Neural-network predictions for possibly hypothetical materials:

| compound | space group | system | method | remark | result |
|---|---|---|---|---|---|
| ZrSnO4 | Cm | Te on Sn's site, in the growth that favours it most | ML-r2SCAN with HSE06 band edges | further charges may be stable | formation energy with Fermi level in mid gap 0.35 eV |
| Na4Li4Ce3ZrTe6S6 | No. 45 | (110) surface | ML-r²SCAN | - | adsorption energy of H by r2SCAN -0.34 eV |
| β-Al0.25Ga1.75O3/β-Al1.25In0.25Ga0.5O3 on β-AlIn0.25Ga0.75O3(010) | - | - | an ML model of a dielectric-dependent hybrid+SOC | this method failed a lab check | hole barrier from the first layer into the second 0.18 eV |
| NaCu2V3O12 | No. 15 | - | ML-r²SCAN | - | bulk modulus 39.0 GPa |
| Si2Se | No. 40 | - | ML-HSE | - | predicted band gap 0.54 eV |
| junction between BaTiO3 and NaSbO3, coherently strained to (001)-oriented Ba0.5Ca0.5HfO3 | - | - | an ML model of a dielectric-dependent hybrid+SOC | this method failed a lab check | hole barrier from the first layer into the second 0.71 eV |
| ZnO | No. 225 | Li_i center | an ML model of the study of a defect (r2SCAN, against HSE06's band edges) | further charges may be stable | defect's formation energy in mid-gap, under the growth that favours it 1.29 eV |
| monoclinic CaGa2O4 | - | (100) surface, from the bulk band edges | ML-r²SCAN | - | ionization potential 6.82 eV |
| LiCaVO4 | No. 62 | - | ML-r²SCAN | - | static permittivity 10.0 |
| CoC2N2S2 (2L) | - | - | ML-r2SCAN+rVV10 | this method failed a lab check | work of separation 0.219 J/m² |
| melt-quenched amorphous 59.2SiO2-24.6Al2O3-16.2B2O3 (mol%) | - | - | ML-r2SCAN with HSE06's shift | a learned potential made the glass; this method failed a lab check | predicted Tauc gap 6.81 eV |
| CsTlGa2I8 | No. 147 | - | ML-r2SCAN+rVV10 | - | hole mass 2.20 m_e |
| melt-quenched amorphous Mg0.47K0.46B0.07O0.647N0.105 | - | - | ML-r²SCAN | a learned potential made the glass | static dielectric constant 9.7 |
| CaBe12As5P3I14 | No. 2 | - | ML-r2SCAN+rVV10 | - | hole mass 1.18 m_e |
| LiGaTe2 | I-42d | neutral Ga vacancy, Ga-rich | ML-r2SCAN+rVV10 | - | defect formation energy 3.24 eV |
| amorphous Si44La40Mg16 oxide | - | - | ML-r²SCAN | a learned potential made the glass | formation energy -3.30 eV/atom |
| Sr2Pt3 | No. 64 | - | ML-r²SCAN | - | shear modulus 35.5 GPa |
| MnGe | No. 62 | (210) surface | ML-r²SCAN | - | work function 4.43 eV |
| amorphous Zn60In27Ga7Si6 oxide | - | - | ML-r²SCAN | a learned potential made the glass | static dielectric constant 13.1 |
| ordered Al1.6Ga2.4SbAs2N | No. 194 | - | ML-HSE | - | predicted band gap 0.73 eV |
| BaAl2O(BO3)2 | R32 | V on Al's site | ML-HSE | further charges may be stable | transition level above valence band (0/-1) 5.25 eV |
| CsGaS2 | No. 15 | S_Ga center | ML-HSE | further charges may be stable | transition level above valence band (0/-1) 1.75 eV |
| amorphous Sn88Si7Te5 oxide | - | - | ML-r2SCAN+rVV10 | a learned potential made the glass | formation energy -1.78 eV/atom |
| Rh(111) deposited on ZnAl2O4(001) | - | - | ML-r2SCAN+rVV10 with HSE06 band edges | - | electron barrier 2.96 eV |